ML-r2SCAN+rVV10 predicts that the K2GeTe3(31-3) surface (space group C2/m) has a surface energy σ of 0.25 J m⁻². ML-r2SCAN+rVV10 gives a BaTiO3(100) [P4mm]/GaP(100) [F-43m] stack, coincidence cell 2 (remark: this method failed a lab check) a work of separation W_sep of 1.43 J m⁻². ML-r2SCAN+rVV10 gives C12H8CuN4O2 (space group P21/c) a bulk modulus of 18.8 GPa. ML-r2SCAN+rVV10 with HSE06 band edges predicts that a Ba substitutional on K in K3Al2As3 (space group P21/m) (remark: further charges may be stable) has a transition level ε(+/0) measured from the VBM of 2.00 eV. ML-r2SCAN meta-GGA predicts that a film of Pt3Hf on a-HfO2, interfacial oxygen 7 nm⁻² (remark: a learned potential made the glass) has a work of separation W_sep without relaxation of 3.83 J m⁻². ML-r2SCAN+rVV10 gives K3NaHf2Te6 (space group C2/m) a modulus of rigidity (G) of 18.5 GPa. ML-r2SCAN meta-GGA gives CaAg2ZrF8 (space group Pmmm) a modulus of rigidity (G) of 26.5 GPa. ML-HSE06 hybrid DFT gives K3CrO (space group Pm-3m) an estimated energy band gap of 0.00 eV.